These calculated values have been blurred a little, so none is exact

crystal	symmetry	system	method	remark	result
baddeleyite-type HfO₂	-	Al–Sn defect pair (Al_Hf–Sn_Hf)	approximate HSE06	the host may rearrange around Al_Hf–Sn_Hf(+1)	trap level Et − Ev (+/0) 0.29 eV
β-Si3N4	P63/m	Hf on Si's site next to a vacancy of N	approximate HSE06	-	trap level Et − Ev (-/2-) 4.46 eV
wurtzite AlN	P6₃mc, no. 186	S replacing N	approximate HSE06	at or just beyond a band edge in HSE06	trap level Et − Ev (0/-) 5.43 eV
α-GaN	-	Mn–F defect pair (Mn_Ga–Fᵢ)	approximate HSE06	Mn_Ga–F_i can rearrange into a lower defect	trap level Et − Ev (0/-) 0.53 eV